| Compound | Symmetry | Method | Predicted bandgap energy [eV] |
|---|---|---|---|
| Li2AgSb | F-43m | ML-HSEsol | 0.79 |
| AgAu₄Al | C2/m, #12 | ML-HSE06 | 0.00 |
| Li₆HgSi₃Te₂S₈ | C2, #5 | ML-HSE06 | 3.08 |
| C₁₅H₁₇N₃O₂S | P1̄, #2 | ML-HSE06 | 3.67 |
| BeZnGa2Ag2Se6 | C2221 | ML-GW (G0W0@r²SCAN) | 2.20 |
| NaYZrON₂ | Imm2, #44 | ML-HSE06 | 2.83 |
| Gd₃Sb₅O₁₂ | I4̄3m, #217 | ML-GW (G0W0@r²SCAN) | 4.81 |
| LiCa₂CuN₂ | P1̄, #2 | ML-HSE06 | 1.63 |
| Li3MnNbO6 | C2 | ML-HSE06 | 3.93 |
| CsCOF₃ | P3̄m1, #164 | ML-HSE06 | 8.26 |
| Mn2ZnGeSe6O12 | R-3c | ML-HSE06 | 3.29 |
| K₂PbS₂ | P2₁/c, #14 | ML-HSE06 | 2.28 |